Machine-learning estimates, not calculations

[ML-estimated HSE06] rutile GeO2 in P42/mnm, nearest-neighbour configuration of an interstitial C atom and As at a site normally held by Ge: energy released by the reaction As_Ge(+1) + C_i(+2) → As_Ge–C_i(+3) = -0.23 eV
[ML-estimated HSE06] bulk 2H-MoS2, Ge_Mo substitution paired with Na at a Mo site: fixed-charge binding energy (q = -1) = 0.84 eV
[estimated HSE06] monoclinic HfO2 in P21/c, As_Hf-O_i pair (remark: shallow levels aren't counted): position of the +3/+2 level above the VBM = 0.67 eV
[ML-predicted HSE06] monoclinic ZrO2, substitutional Cl on the O site next to Se occupying one O site: binding energy for Cl_O(+1) + Se_O(+2) → Cl_O–Se_O(+3) = 0.29 eV
[ML-r2SCAN] NiSi2 in Fm-3m, Mn(Si) diffusing via V(Si), fluorite-type: long-range migration barrier = 1.91 eV
[ML-HSE06] 3C-SiC, substitutional beryllium on the silicon sublattice paired with interstitial potassium: association energy for Be_Si(-1) + K_i(+1) → Be_Si–K_i(0) = 1.17 eV
[ML-estimated hybrid DFT (HSE06)] alpha-tin monoxide in P4/nmm, Li atom occupying a Sn lattice site next to a vanadium interstitial: pairing energy (neutral defects, isolated defects minus complex) = 1.78 eV
[ML-predicted r2SCAN] Cu2O, Ag in interstitial configuration, q = +2, cuprite: migration barrier = 0.45 eV
[ML-estimated r2SCAN] Al2O3, +2 state of interstitial Nb, corundum: diffusion barrier = 3.26 eV
[surrogate HSE06] cubic BN, one Li atom in an interstitial position next to B at an interstitial site: defect-pair binding energy for B_i(-2) + Li_i(+1) → B_i–Li_i(-1) = 3.65 eV
[ML-estimated HSE06] wurtzite GaN, Zr on the Ga site beside substitutional P on the N sublattice: binding energy for E_F pinned at the valence band's top = -0.37 eV
[ML-predicted HSE06] crystalline InGaZnO4, with Ga and Zn ordered in rows, nearest-neighbour pair of one Be atom in place of a host In atom and the Sc-on-In substitution: stabilization energy of the pair in Be_In(-1) + Sc_In(0) → Be_In–Sc_In(-1) = 0.08 eV
[ML-estimated HSE06] zinc-blende GaSb, Ga-site Si with an adjacent Ga vacancy in charge state -2: migration enthalpy = 1.94 eV
[ML-predicted HSE06] wurtzite AlN, Ca_Al-Ni_Al complex (remark: shallow levels aren't counted): E_C − ε(-2/-3) = 0.15 eV
[surrogate HSE06] Si2N2O in Cmc21, single Mg atom replacing Si and S substituting for O on neighbouring sites (remark: shallow levels aren't counted): +1/0 charge-state transition energy above the VBM = 1.72 eV
[ML-predicted HSE06] α-quartz SiO2, nearest-neighbour pair of the Zr-on-Si substitution and interstitial Cr (remark: shallow levels aren't counted): +1/0 level relative to the VBM = 4.55 eV